According to ML-r²SCAN+rVV10, Mg2SnGeN4 (space group I-4, tetragonal) (remark: without LO-TO splitting) has a highest Γ-point phonon frequency of 710 cm-1.
According to ML-DFT-r2SCAN, BiGaO3 (space group Cm, monoclinic) (remark: without LO-TO splitting) has a highest Γ-point phonon frequency of 673 cm-1.
According to ML-DFT-r2SCAN, LiYIn2Bi6Se14 (space group P21, monoclinic) (remark: without LO-TO splitting) has a highest Γ-point phonon frequency of 249 cm-1.
According to ML-DFT-r2SCAN, Li4ZrTiP4 (space group C2/m, monoclinic) (remark: without LO-TO splitting) has a highest Γ-point phonon frequency of 456 cm-1.